Formula; Symmetry; Case; Theory; Result
Ta2SbO7(001) surface; P2_1, No. 4; -; an ML model of the study of adsorption in HSE06 (starting from r2SCAN+rVV10's structures); adsorption energy of O by HSE06 2.90 eV
Ag5V12O32(001) surface; Cm, No. 8; -; ML-RPBE; adsorption energy of C by RPBE 4.01 eV
ScMnGe4(001) surface; Amm2, No. 38; -; an ML model of the study of adsorption in HSE06+D4 (starting from r2SCAN's structures); adsorption energy of H by HSE06+D4 -0.14 eV
ullmannite-type NiSbSe(100) surface; -; -; ML-r2SCAN; adsorption energy of CO by r2SCAN -0.85 eV
RbSb(100) surface; P2_1/c, No. 14; -; ML-RPBE; adsorption energy of CH3 by RPBE 1.40 eV
Sc4RhGa3(102) surface; P4/mmm, No. 123; -; ML-r2SCAN; adsorption energy of O by r2SCAN -3.05 eV
V8AgBi2(510) surface; C2/m, No. 12; -; ML-RPBE; adsorption energy of HCOO by RPBE -2.51 eV
Y2NiIr2(001) surface; Immm, No. 71; -; ML-RPBE; adsorption energy of CO by RPBE -1.90 eV
La2SbS(111) surface; Pnma, No. 62; -; an ML model of the study of adsorption in HSE06+D4 (starting from r2SCAN+rVV10's structures); adsorption energy of O by HSE06+D4 -2.83 eV
GaAlB2O6(20-1) surface; C2/c, No. 15; -; an ML model of the study of adsorption in HSE06 (starting from r2SCAN+rVV10's structures); adsorption energy of H by HSE06 0.95 eV
Mo3O3Cl; R-3; (10-11) surface; ML-RPBE; adsorption energy of O by RPBE 0.69 eV
TiIrSi(113) surface; Fdd2, No. 43; -; ML-RPBE; adsorption energy of H by RPBE -0.62 eV
Ba4SrAu2; Ima2; (101) surface; ML-RPBE; adsorption energy of H by RPBE -0.50 eV
SbPd6Zn3(100) surface; P2_1/m, No. 11; -; ML-RPBE; adsorption energy of COOH by RPBE -0.24 eV
Ag2CdSiSe2S2(100) surface; C2, No. 5; -; an ML model of the study of adsorption in HSE06 (starting from r2SCAN's structures); adsorption energy of H by HSE06 1.60 eV
Ni7Ga(11-20) surface; P-6m2, No. 187; -; ML-RPBE; adsorption energy of CO by RPBE -1.73 eV
TaB(130) surface; Cmcm, No. 63; -; ML-r2SCAN; adsorption energy of CO by r2SCAN -2.21 eV
FrHg5I11(010) surface; C2/m, No. 12; -; an ML model of the study of adsorption in HSE06 (starting from r2SCAN+rVV10's structures); adsorption energy of CO by HSE06 -0.04 eV
CdSnP2(110) surface; I-42d, No. 122; -; ML-BEEF-vdW, on RPBE's structures; adsorption energy of H by BEEF-vdW -0.20 eV
PtTe; P-3m1; (10-11) surface; an ML model of the study of adsorption in HSE06+D4 (starting from r2SCAN's structures); adsorption energy of O by HSE06+D4 1.95 eV
Pt7Sb10(010) surface; P-1, No. 2; -; an ML model of the study of adsorption in HSE06 (starting from r2SCAN's structures); adsorption energy of H by HSE06 -0.19 eV
CuAl2O4(011) surface; P2/c, No. 13; -; an ML model of the study of adsorption in HSE06 (starting from r2SCAN's structures); adsorption energy of OH by HSE06 0.83 eV
BaAu9Zn3(71-1) surface; C2/m, No. 12; -; an ML model of the study of adsorption in HSE06+D4 (starting from r2SCAN's structures); adsorption energy of O by HSE06+D4 0.87 eV
CaMnRhSi2; I-4m2; (001) surface; an ML model of the study of adsorption in HSE06+D4 (starting from r2SCAN's structures); adsorption energy of OH by HSE06+D4 -1.75 eV
Nb8N5(001) surface; I-4, No. 82; -; ML-RPBE; adsorption energy of H by RPBE -0.51 eV
HgTiO3; P21/m; (100) surface; ML-r2SCAN; adsorption energy of H2O by r2SCAN -0.65 eV
W2Si3O12; P321; (12-31) surface; ML-RPBE; adsorption energy of CO by RPBE -0.69 eV
Co2Zn2Si(10-11) surface; P-3m1, No. 164; -; ML-RPBE; adsorption energy of N by RPBE 0.33 eV
Zn3GaAs3(001) surface; Pnma, No. 62; -; an ML model of the study of adsorption in HSE06+D4 (starting from r2SCAN's structures); adsorption energy of CO by HSE06+D4 -0.39 eV
Sr4CrAgPt4(001) surface; P4/nmm, No. 129; -; ML-RPBE; adsorption energy of CH3 by RPBE 0.73 eV
CaO; Fm-3m; (100) surface; ML-RPBE; adsorption energy of N2 by RPBE 2.69 eV
Nb3S4; P-3m1; (10-10) surface; ML-r2SCAN; adsorption energy of H by r2SCAN -1.02 eV